Approximate values: calculated results with some random noise added.

For reference, the approximate r2SCAN meta-GGA change in band lineup (Al₀.₂₅Ga₀.₇₅N minus GaN) for Mn in place of Al or Ga at the interface of Al0.25Ga0.75N on GaN(0001) (2.85×10¹⁴ per cm²) is 0.1 eV.
Question: For the Si₀.₅Ge₀.₅/Si(110) heterostructure with an interfacial Ge or Si atom replaced by Sn (1.19 x 10^14 cm^-2) (remark: the alloy is an ordered stand-in), what is the band offset shift (Si₀.₅Ge₀.₅ − Si) in approximate HSE06 hybrid DFT? Answer: about 0.00 eV.
Property: band offset shift (GaAs − Ge); system: substitutional Sn on the Ge site at the GaAs/Ge(001) interface (0.78 x 10^14 cm^-2); approximate r2SCAN meta-GGA value: about 0.00 eV.
Checked the approximate r2SCAN meta-GGA band offset shift (Si₀.₇₅Ge₀.₂₅ − Si) for the Si₀.₇₅Ge₀.₂₅/Si(110) heterostructure with an interfacial Ge or Si atom replaced by C (0.6 x 10^14 cm^-2) (remark: the alloy is an ordered stand-in) and got about 0.00 eV.
Approximate r2SCAN meta-GGA puts the band offset shift (Si₀.₅Ge₀.₅ − Si) for the Si₀.₅Ge₀.₅/Si(110) heterostructure with an interfacial Ge or Si atom replaced by Sn (0.6 x 10^14 cm^-2) (remark: the alloy is an ordered stand-in) at 0.0 eV.
System: Pb in place of Ge or Si at the interface of Si0.5Ge0.5 on Si(111) (0.65×10¹⁴ per cm²) (remark: the alloy is an ordered stand-in); functional: approximate r2SCAN meta-GGA; band offset shift (Si₀.₅Ge₀.₅ − Si): 0.00 eV.
Modelling B_Ga or B_In at the In₀.₂₅Ga₀.₇₅N/GaN(0001) interface (2.85 x 10^14 cm^-2) with approximate r2SCAN meta-GGA, one finds that the change in band lineup (In₀.₂₅Ga₀.₇₅N minus GaN) is -0.1 eV.
Based on approximate HSE06 hybrid DFT, the change in band lineup (InAs minus GaSb) for Sc in place of Ga at the interface of InAs on GaSb(001) (1.33×10¹⁴ per cm²) is estimated at 0.0 eV.
Our approximate r2SCAN meta-GGA estimate of the change in band lineup (In₀.₅Al₀.₅As minus In₀.₅Ga₀.₅As) for scandium incorporated on aluminum, gallium or indium sites at the interface between In₀.₅Al₀.₅As and the In₀.₅Ga₀.₅As(001) substrate (1.44 x 10^14 cm^-2) is about 0.0 eV.
For a system consisting of Sn replacing Ge or Si at the interface between Ge and the Si(111) substrate (1.95 x 10^14 cm^-2), the approximate r2SCAN meta-GGA band offset shift (Ge − Si) is about 0.00 eV.
Density functional theory with approximate r2SCAN meta-GGA puts the change in band lineup (AlAs minus GaAs) for interstitial H at the AlAs/GaAs(001) interface (1.56 x 10^14 cm^-2) (remark: a nearly equal site gives another shift) at -0.09 eV.
[approximate HSE06 hybrid DFT] The change in band lineup (In₀.₅Al₀.₅As minus In₀.₅Ga₀.₅As) for P in place of As at the interface of In0.5Al0.5As on In0.5Ga0.5As(001) (1.44×10¹⁴ per cm²) is about 0.0 eV.
We report the approximate r2SCAN meta-GGA change in band lineup (In₀.₅Al₀.₅As minus In₀.₅Ga₀.₅As) for the In₀.₅Al₀.₅As/In₀.₅Ga₀.₅As(001) heterostructure with an interfacial As atom replaced by Sb (0.72 x 10^14 cm^-2) as about 0.0 eV.
Property: change in band lineup (In₀.₅Al₀.₅As minus In₀.₅Ga₀.₅As); system: the In₀.₅Al₀.₅As/In₀.₅Ga₀.₅As(001) heterostructure with an interfacial As atom replaced by N (1.44 x 10^14 cm^-2); approximate r2SCAN meta-GGA value: 0.00 eV.
At the approximate r2SCAN meta-GGA level, the change in band lineup (In₀.₂₅Ga₀.₇₅N minus GaN) for As in place of N at the interface of In0.25Ga0.75N on GaN(0001) (2.85×10¹⁴ per cm²) is about -0.14 eV.
With exchange and correlation described by approximate r2SCAN meta-GGA, the band offset shift (GaAs − Ge) for C in place of Ge at the interface of GaAs on Ge(110) (1.46×10¹⁴ per cm²) is about 0.1 eV.
The approximate r2SCAN meta-GGA result for the change in band lineup (InAs minus GaSb) of Al in place of Ga at the interface of InAs on GaSb(001) (1.33×10¹⁴ per cm²) is about 0.00 eV.
